Calculated results with some random noise added

compound  symmetry  system  method  remark  result
GaAs  -  interstitial Ru diffusion, charge state +2  approximate r2SCAN  At the highest saddle the closed shell isn't the lowest electronic state; If the spin changes on the way, to 2 unpaired electrons, the barrier in r2SCAN in the smaller cell could be as low as 1.29 eV; If the spin changes on the way, to 4 unpaired electrons, the barrier in r2SCAN in the smaller cell could be as low as 1.36 eV  migration barrier (in all three dimensions) 1.53 eV
α-quartz GeO2  P3_121, No. 152  interstitial W diffusion, charge state +2  approximate HSE06  r2SCAN's barrier changed by +0.51 eV from the smaller supercell to the larger, so it may not be converged in the cell's size; In r2SCAN a form with the displaced host atom further from the guest, or the host further rearranged, lies up to 0.1 eV below the lowest compact form  migration barrier (along [0 0 1]) 1.69 eV
fluorite-type NiSi2  Fm-3m, No. 225  interstitial F diffusion  approximate r2SCAN  -  migration barrier (in all three dimensions) 1.3 eV
rutile TiO2  P4_2/mnm, No. 136  interstitial Br diffusion, charge state -1  approximate r2SCAN  In r2SCAN another form that isn't compact lies up to 0.2 eV below the one that the barrier counts from; The lowest form's or the saddle's largest moves, in the smaller cell and then in HSE06, add up to over 0.8 Å, so HSE06's value is less sure  migration barrier (in all three dimensions) 1.44 eV
AlAs  -  interstitial S diffusion, charge state -2  approximate r2SCAN  -  migration barrier (in all three dimensions) 1.52 eV
MgO  -  interstitial Ge diffusion, charge state +2  approximate HSE06  -  migration barrier (in all three dimensions) 1.83 eV
β-Si3N4  P6_3/m, No. 176  interstitial Pd diffusion, charge state 0  approximate r2SCAN  -  migration barrier (along [0 0 1]) 0.29 eV
BAs  F-43m  Ti migration by the interstitial mechanism, zinc-blende, charge 0, unpaired electrons: 2  approximate r2SCAN  -  migration barrier (in all three dimensions) 3.47 eV
β-Ga2O3  C2/m, No. 12  interstitial H diffusion, charge state +1  approximate HSE06  -  migration barrier (along [0 1 0]) 0.24 eV
3C-SiC  F-43m, No. 216  V(Si)-mediated Sn(Si) diffusion, charge state -1, unpaired electrons: 1  approximate r2SCAN  The final single points moved r2SCAN's barrier by -0.13 eV, so it depends on the k-points, or on which electronic state a run finds; At the lowest form or the saddle a carrier is only weakly bound, and spreads over much of the supercell  migration barrier (in all three dimensions) 3.97 eV
zinc-blende ZnS  F-43m, No. 216  V(Zn)-mediated Mg(Zn) diffusion, charge state -2  approximate r2SCAN  -  migration barrier (in all three dimensions) 1.52 eV
La2O3  P-3m1  Mg migration by the interstitial mechanism, hexagonal, charge +2  approximate r2SCAN  The lowest form's or the saddle's largest moves, in the smaller cell and then in HSE06, add up to over 0.8 Å, so HSE06's value is less sure  migration barrier (within the (0 0 1) plane) 0.52 eV
Sc2O3  Ia-3  Co migration by the interstitial mechanism, bixbyite, charge +1, unpaired electrons: 2  approximate r2SCAN  -  migration barrier (in all three dimensions) 1.85 eV
HfO2  P21/c  Ta migration by the vacancy mechanism, monoclinic, on Hf's site, paired with a vacancy of Hf, charge -3  approximate r2SCAN  -  migration barrier (along [0 0 1]) 3.24 eV
Al2O3  R-3c  Zr migration by the interstitial mechanism, corundum, charge +4  approximate r2SCAN  2 of the search's elastic bands or relaxations gave no result, which could hide a lower path  migration barrier (in all three dimensions) 4.22 eV
Ge  -  interstitial P diffusion, charge state +1  approximate r2SCAN  -  migration barrier (in all three dimensions) 0.38 eV